Surrogate-model predictions

Task: estimate the surrogate r²SCAN+rVV10 result for Al (111) on top of Y-terminated aluminium diboride-structured YB2 (11−21) (remark: this method has passed no lab check, and failed one on pairs that react).
Answer: work of separation 1.9 J/m²

Task: estimate the surrogate r²SCAN+rVV10 result for cubic LiH (100)/cubic MgAl2O4 (100).
Answer: work of separation 1.17 J/m²

Task: estimate the surrogate r²SCAN+rVV10 result for cubic Sc3InN (110)/orthorhombic LaCrO3 (100) (remark: this method failed a lab check: work of separation).
Answer: work of separation 2.62 J/m²

Q: What does surrogate r²SCAN+rVV10 give for tetragonal TeO2 (101)/monoclinic MgWO4 (010)?
A: The work of separation is 0.6 J/m².

Task: estimate the surrogate r²SCAN+rVV10 result for hexagonal Lu (10-10)/hexagonal Nb5N6 (10-12).
Answer: work of separation 4.09 J/m²

Task: estimate the surrogate r²SCAN+rVV10 result for tetragonal NbAs (001)/trigonal Sm2O2S (0001) (remark: this method failed a lab check: work of separation).
Answer: work of separation 2.51 J/m²

Task: estimate the surrogate r²SCAN+rVV10 result for I41/amd Sn(110) on I-42d CdSnAs2(110) (remark: this method failed a lab check: work of separation).
Answer: work of separation 0.92 J/m²

Q: What does surrogate r²SCAN+rVV10 give for Pnnm Pd2B(010) on Pm-3m HoHg(110)?
A: The work of separation is 2.93 J/m².

Task: estimate the surrogate r²SCAN+rVV10 result for Fm-3m ThGe(100) on I4/mcm V5Si3(100).
Answer: work of separation 3.03 J/m²

Task: estimate the surrogate r²SCAN+rVV10 result for R-3m RbLaO2(0001) on P63/mmc BaAgP(0001).
Answer: work of separation 1.08 J/m²

Task: estimate the surrogate r²SCAN+rVV10 result for R-3m Bi(01-12) on I4122 CdAs2(110) (remark: this method failed a lab check: work of separation).
Answer: work of separation 0.72 J/m²

Task: estimate the surrogate r²SCAN+rVV10 result for P63/mcm Sc5Si3(10-10) on P6/mmm YSi2(10-11).
Answer: work of separation 2.31 J/m²

Q: What does surrogate r²SCAN+rVV10 give for cubic YZn (100)/tetragonal AgYTe2 (001) (remark: this method failed a lab check: work of separation)?
A: The work of separation is 1.33 J/m².

Q: What does surrogate r²SCAN+rVV10 give for cubic Ag (110)/cubic Co2MnAl (110)?
A: The work of separation is 2.69 J/m².

Q: What does surrogate r²SCAN+rVV10 give for P63/mmc Sc2O2S(0001) on R-3 NaBiO3(0001)?
A: The work of separation is 0.59 J/m².

Task: estimate the surrogate r²SCAN+rVV10 result for hexagonal PtSb (10-11)/tetragonal RuO2 (110).
Answer: work of separation 1.55 J/m²